C<sub>14</sub>H<sub>14</sub>MnN<sub>10</sub> in P1, No. 1 was studied in ML-r2SCAN+rVV10, where its electron effective mass equals 10 m_e.
Within ML-r2SCAN+rVV10, GeSb (germanium antimonide) in P-3m1, No. 164 is found to have a formation energy of 0.1 eV atom⁻¹.
Within ML-r2SCAN+rVV10 with HSE06 band edges, Re(0001) bonded to HfO<sub>2</sub>(100) (polar orthorhombic hafnia type) is found to have an electron Schottky barrier of 2.1 eV.
the interface of LaAl<sub>0.5</sub>In<sub>0.5</sub>O<sub>3</sub> with KTaO<sub>3</sub> grown on CaZrO<sub>3</sub>(001) was studied in an ML model of a dielectric-dependent hybrid + spin-orbit coupling (remark: this method failed a lab check), where its CBO (KTaO<sub>3</sub> relative to LaAl<sub>0.5</sub>In<sub>0.5</sub>O<sub>3</sub>) equals -2.5 eV.
the interface of KTaO<sub>3</sub> with Sr<sub>0.5</sub>Ca<sub>0.5</sub>HfO<sub>3</sub> grown on BaTiO<sub>3</sub>(001) was studied in an ML model of a dielectric-dependent hybrid + spin-orbit coupling (remark: this method failed a lab check), where its VBO (KTaO<sub>3</sub> relative to Sr<sub>0.5</sub>Ca<sub>0.5</sub>HfO<sub>3</sub>) equals 0.2 eV.
Within ML-r2SCAN+rVV10, La(001) bonded to rhombohedral perovskite-type LaAlO<sub>3</sub>(10−14) (remark: this method failed a lab check) is found to have a work of separation of 1.6 J/m2.
Ce<sub>6</sub>TlO<sub>12</sub> in R-3, No. 148 was studied in ML-DFT-HSE06, where its predicted E<sub>gap</sub> equals 0.0 eV.
Within an ML model of the study of a defect (r2SCAN, against HSE06's band edges), the point defect H<sub>i</sub> in ordered Sn<sub>0.875</sub>Ge<sub>0.125</sub>O<sub>2</sub> in Immm, No. 71 (remark: further charges may be stable) is found to have a defect formation enthalpy at mid-gap E<sub>F</sub> under the growth conditions most favourable to the defect of -0.5 eV.
the GaN–Y<sub>0.9</sub>Si<sub>0.1</sub>O<sub>1.55</sub> interface was studied in ML-r2SCAN with hybrid band edges (remark: a learned potential made the glass; this method failed a lab check), where its CBO (Y<sub>0.9</sub>Si<sub>0.1</sub>O<sub>1.55</sub> relative to GaN) equals 1.7 eV.
a-Si-Nb-Sr-O (cation ratio Si:Nb:Sr = 57:24:19) was studied in ML-DFT-r2SCAN (remark: a learned potential made the glass), where its static relative permittivity equals 8.
KSr2SbS5 in I4/mcm was studied in ML-r2SCAN+rVV10, where its shear modulus G equals 21 GPa.
Within ML-DFT-r2SCAN, Ca<sub>5</sub>Mn<sub>18</sub>V<sub>2</sub>Si<sub>3</sub>O<sub>42</sub> in I4<sub>1</sub>/acd, No. 142 (at 300 K) is found to have an isotopically pure κ<sub>ph</sub> of 2.9 W m-1 K-1.
Within ML-DFT-r2SCAN, Ba<sub>3</sub>InCl<sub>3</sub>F<sub>6</sub> in P6<sub>3</sub>/m, No. 176 is found to have an electron effective mass of 0.7 m_e.
Within ML-DFT-HSE06, Ba<sub>2</sub>CaSb<sub>2</sub> in P2<sub>1</sub>/c, No. 14 is found to have a high-frequency dielectric constant of 7.2.
Within ML-r2SCAN+rVV10, P4/nmm WO3(001) on P63/mmc WS2(0001) (remark: this method failed a lab check) is found to have a work of separation of 0.2 J/m2.
The (112) facet of LaMg<sub>7</sub>Ag<sub>5</sub> in Imm2, No. 44 was studied in ML-DFT-r2SCAN, where its specific surface energy equals 1.0 J/m2.
Within ML-DFT-PBEsol, the (001) surface of BaLa5Ga3 in P-1 is found to have a specific surface energy of 0.7 J/m2.
Within ML-DFT-r2SCAN, La<sub>2</sub>Ru<sub>2</sub>In in Immm, No. 71 is found to have an intraband plasma frequency of 3.5 eV.
Within ML-DFT-r2SCAN, Ti<sub>2</sub>NbGe<sub>2</sub> in P4/mbm, No. 127 is found to have a bulk resistivity at room temperature of 24 μΩ cm.
Within ML-DFT-r2SCAN, Ra<sub>2</sub>LuPaO<sub>6</sub> in Fm-3m, No. 225 is found to have a total (electronic + ionic) dielectric constant of 24.
SrCaS2 in R-3m was studied in ML-DFT-HSE06, where its high-frequency dielectric constant equals 4.3.
The (010) surface of Cr6Cd3Bi4S18 in Pna21 was studied in ML-DFT-r2SCAN, where its specific surface energy equals 0.6 J/m2.
Within ML-DFT-r2SCAN, AgScP<sub>2</sub>O<sub>7</sub> in P2<sub>1</sub>/c, No. 14 is found to have a clamped-ion permittivity ε<sub>∞</sub> computed with the r2SCAN functional of 3.0.
NTe<sub>2</sub>O<sub>7</sub> in Pnma, No. 62 was studied in ML-r2SCAN+rVV10, where its shear modulus G equals 21 GPa.